# Approximate values from a learned model for materials that may not exist (not first-principles results)

When non-crystalline Si–Te–Se (52 at.% Si, 33 at.% Te and 15 at.% Se) is calculated with an ML model of a learned potential, the density is 3.77 g/cm³.
When Sc3NbO6 (Ia-3) is calculated with ML-r2SCAN, quasi-harmonic to first order, the mean linear thermal expansion at 300 K by r2SCAN is 6.9 10⁻⁶/K.
We ran ML-r2SCAN+rVV10 on the (20-1) surface of BaAlSbSe4 (P21/m) and found that its surface energy is 0.30 J/m².
When W(110) on LaB6(111) (calcium hexaboride structure) is calculated with ML-r2SCAN+rVV10 (remark: this method failed a lab check), the work of separation is 3.27 J/m².